Estimated by a model fitted to DFT

c-In2O3, La–Cu defect pair (La_In–Cu_i) by ML-estimated HSE06 (remark: shallow levels aren't counted) → triple donor level (3+/2+) above Ev 0.2 eV
diamond cubic Si, Fe–Na defect pair (Fe_i–Na_i) by ML-predicted HSE06 (remark: shallow levels aren't counted) → double donor level (2+/+) above Ev 0.33 eV
rutile SnO2 (space group P42/mnm), K on Sn's site next to Mg on Sn's site by ML-HSE06 (remark: shallow levels aren't counted) → acceptor ionization energy (0/-) 0.95 eV
monoclinic O2Zr, As–In defect pair (As_Zr–In_Zr) by estimated HSE06 (remark: shallow levels aren't counted) → donor level (+/0) above Ev 0.52 eV
molybdenite (MoS2) (space group No. 194), Hf–P defect pair (Hf_Mo–P_S) by ML-estimated HSE06 (remark: shallow levels aren't counted) → triple acceptor level (2-/3-) above Ev 1.23 eV
diamond-cubic Ge, In–Be defect pair (In_Ge–Be_i) by surrogate HSE06 (remark: shallow levels aren't counted) → transition level (+/-) above Ev 0.69 eV
InGaZnO4 (space group P2/m), N on O's site next to Na on In's site, an ordered alloy by ML-estimated HSE06 (remark: shallow levels aren't counted) → triple donor level (3+/2+) above Ev 0.98 eV
sinoite (N2OSi2), vacancy–vacancy defect pair (V_N–V_N) by ML-HSE06 (remark: shallow levels aren't counted) → acceptor ionization energy (0/-) 3.83 eV
C (space group Fd-3m), Sb on C's site next to interstitial Li by surrogate HSE06 (remark: shallow levels aren't counted) → double donor level (2+/+) above Ev 2.65 eV
sapphire (Al2O3), Cu–Cu defect pair (Cu_i–Cu_i) by estimated HSE06 (remark: shallow levels aren't counted) → transition level (0/2-) above Ev 7.74 eV
w-AlN, Fe–vacancy defect pair (Fe_Al–V_Al) by surrogate HSE06 (remark: shallow levels aren't counted) → acceptor ionization energy (0/-) 1.92 eV
zincite (OZn), As–In defect pair (As_O–In_Zn) by ML-HSE06 (remark: shallow levels aren't counted) → donor level (+/0) above Ev 0.94 eV
wurtzite GaN (space group P63mc), Sn on Ga's site next to W on Ga's site by surrogate HSE06 (remark: shallow levels aren't counted) → triple donor level (3+/2+) above Ev 1.38 eV
zircon-type O4SiZr, P–Fe defect pair (P_O–Fe_i) by surrogate HSE06 (remark: shallow levels aren't counted) → transition level (7+/5+) above Ev 1.03 eV
zinc-blende ZnS (space group F-43m), Br on S's site next to interstitial C by ML-HSE06 (remark: shallow levels aren't counted) → donor level (+/0) above Ev 1.92 eV
hexagonal La2O3 (space group P-3m1), vacancy of La next to interstitial Na by estimated HSE06 (remark: shallow levels aren't counted) → transition level (0/2-) above Ev 1.42 eV
ordered Hf0.5Zr0.5O2 (space group No. 7), Mg–Te defect pair (Mg_Hf–Te_O), ordered alloy structure by surrogate HSE06 (remark: shallow levels aren't counted) → transition level (0/2-) above Ev 2.58 eV
monoclinic HfO2, vacancy–Fe defect pair (V_Hf–Fe_i) by estimated HSE06 (remark: shallow levels aren't counted) → acceptor ionization energy (0/-) 2.09 eV
anatase O2Ti (space group No. 141), F–N defect pair (F_O–N_i) by surrogate HSE06 (remark: shallow levels aren't counted) → double donor level (2+/+) above Ev 2.23 eV
tetragonal GeO2, La on the Ge site adjacent to a vanadium interstitial defect by estimated HSE06 (remark: shallow levels aren't counted) → donor level (+/0) above Ev 3.17 eV
cubic BAs (space group F-43m), Hf on B's site next to P on B's site by surrogate HSE06 (remark: shallow levels aren't counted) → donor level (+/0) above Ev 1.79 eV
beta-N4Si3 (space group No. 176), Al–Te defect pair (Al_Si–Te_N) by estimated HSE06 (remark: shallow levels aren't counted) → double donor level (2+/+) above Ev 0.56 eV
HfSiO4 (space group I41/amd), Cd on Si's site next to F on O's site by ML-predicted HSE06 (remark: shallow levels aren't counted) → donor level (+/0) above Ev 0.85 eV
MgO (space group No. 225), As–Te defect pair (As_Mg–Te_O) by surrogate HSE06 (remark: shallow levels aren't counted) → triple donor level (3+/2+) above Ev 2.27 eV
2H-S2W (space group No. 194), Mg–Ta defect pair (Mg_W–Ta_W) by ML-predicted HSE06 (remark: shallow levels aren't counted) → triple acceptor level (2-/3-) above Ev 1.34 eV
rhombohedral AlLaO3 (space group No. 167), Hf–Sn defect pair (Hf_Al–Sn_Al) by ML-estimated HSE06 (remark: shallow levels aren't counted) → donor level (+/0) above Ev 5.22 eV
cubic AsGa, Be–P defect pair (Be_Ga–P_Ga) by ML-estimated HSE06 (remark: shallow levels aren't counted) → donor level (+/0) above Ev 1.07 eV
cubic Sc2O3 (space group Ia-3), B on Sc's site next to Lu on Sc's site by ML-HSE06 (remark: shallow levels aren't counted) → donor level (+/0) above Ev 0.78 eV
zinc-blende GaP (space group F-43m), Mn on Ga's site next to S on P's site by surrogate HSE06 (remark: shallow levels aren't counted) → acceptor ionization energy (0/-) 1.72 eV
4H-CSi (space group No. 186), Pd–vacancy defect pair (Pd_C–V_Si) by estimated HSE06 (remark: shallow levels aren't counted) → triple donor level (3+/2+) above Ev 0 eV
low quartz (O2Si), Cd–Mg defect pair (Cd_Si–Mg_Si) by ML-HSE06 (remark: shallow levels aren't counted) → transition level (2-/4-) above Ev 4.79 eV